orthorhombic Bi2TeO5(100) with a cubic ZrB12(110) overlayer, fit 2 by ML-r2SCAN+rVV10 with HSE06 band edges (remark: this method failed a lab check) => hole barrier 2.29 eV
Y2Ca2O5 [P-3m1, no. 164] by ML-DFT-r2SCAN => zero point energy 55.5 meV/atom
Ti12MnAl6GaRu15 [P4/mmm] by ML-DFT-r2SCAN => elastic constant (C13) 130 GPa
ordered Ca0.75Sr0.25Hf2 [R3m, no. 160] by ML-DFT-r2SCAN => cohesive energy 4.70 eV/atom